ML-r2SCAN+rVV10 predicts that tetragonal GaMgClO6 in P4_2nm has a shear modulus of 93 GPa. ML-r2SCAN+rVV10 gives hexagonal rubidium lutetium sulfide (RbLuS2) in P6_3/mmc a shear modulus of 32.1 GPa. ML-r²SCAN predicts that orthorhombic Zr-Ta-Mo-Pt compound Zr4Ta2Mo8Pt in Pmm2 has a shear modulus of 82 GPa. ML-r²SCAN gives tetragonal ordered Si0.5Ge0.5PoO4 in I4_1/a a shear modulus of 82 GPa.